Properties predicted by machine learning for materials that may not exist:

At the ML-r²SCAN level, the PbAg2O3(001) surface [P212121, orthorhombic] shows an azimuthally averaged tensile surface stress of -0.1 N/m.
At the ML-r²SCAN level, FeTl3ScTmY4 [C2/m, monoclinic] shows an imaginary part of the interband dielectric function at 1 eV of 32.
At the ML-r²SCAN level, Ni3Ir2Cu4 [C2/m] shows an imaginary relative permittivity (2nk) at 633 nm of 26.
At the ML-r²SCAN+rVV10 level, aluminum(100) (Fm-3m)/dinickel silicide (001) (Pnma), fit 2 shows a shortest interfacial contact distance of 2.3 Å.
At the ML-r²SCAN level, SrTiSi2O7 [P21/c] shows a shear-wave speed cs of 4.1 km/s.
According to ML-r²SCAN, PbPdBa [P63/mmc, hexagonal] has an imaginary part of the interband dielectric function at 2 eV of 9.
At the ML-r²SCAN level, Ga3PtNb12 [Pmmm, orthorhombic] shows an imaginary part of the interband dielectric function at 1.25 eV of 49.
According to ML-HSE06, PmPaO4 [P42/mmc] (remark: 4f moments left out) has a total magnetic moment per atom of 0.00 μ_B/atom.
At the ML-r²SCAN level, a neutral N vacancy in ScZr7N8 [Fm-3m] shows a net moment change per monovacancy (ΔM_vac) of 0.00 μ_B.
According to ML-r²SCAN, GaCoMnMo [F-43m, cubic] has a Young's modulus of 222 GPa.
According to ML-r²SCAN, Al3ZnZr12 [Fd-3m, cubic] has a shear-wave speed cs of 2.9 km/s.
At the ML-r²SCAN+rVV10 level, SrTl(100) (Pm-3m)/barium disilicate (100) (Pnma) shows a shortest interfacial contact distance of 2.6 Å.
According to ML-r²SCAN, Ti2Pd5Ir4Bi [P4/mmm] has a lowest energy among non-FM spin configurations, referenced to FM of 0 meV per magnetic atom.
According to ML-r²SCAN+rVV10, non-crystalline Te-La (10 at.% La, balance Te) (remark: a learned potential made the glass) has an average coordination number Z of 3.
At the ML-r²SCAN level, Ti3Sr2BaO9 [I-4m2, tetragonal] shows an Eb (electron polaron) of 174 meV.
According to ML-r²SCAN, BaMgPO4F [Cc, monoclinic] has an integrated molar absorption coefficient of the strongest IR band of 663 km/mol.
According to ML-r²SCAN, Au2Pb3Ti6K [Amm2, orthorhombic] has an electronic DOS g(EF) of 0.47 per eV per atom.
According to ML-r²SCAN+rVV10 shifted to the HSE06 gap, GdS2H [R-3m, rhombohedral] has a predicted absorption onset energy minus bandgap of 0.34 eV.
According to ML-r²SCAN shifted to the HSE06 gap, NaNbF6 [Fm-3m] has an absorption coefficient at 589 nm from direct transitions of 0 per μm.
According to ML-HSEsol, Ga15CuTe8S16 [Cm, monoclinic] has a magnetisation μ0M of 0.01 T.
According to ML-r²SCAN, Zn5RuNi4 [P4/mmm, tetragonal] has a DOS at the Fermi level of 0.44 per eV per atom.
At the ML-r²SCAN level, NiIrY6 [P-3m1, trigonal] shows an imaginary part of the interband dielectric function at 1.25 eV of 24.
At the ML-r²SCAN+rVV10 level, B10H13N2O7Bi [P1, triclinic] shows a predicted band gap including spin-orbit coupling of 4.1 eV.
According to ML-r²SCAN+U+rVV10, Pd2NiCl6 [P21/c, monoclinic] has a maximum on-site magnetic moment of 1.7 μ_B.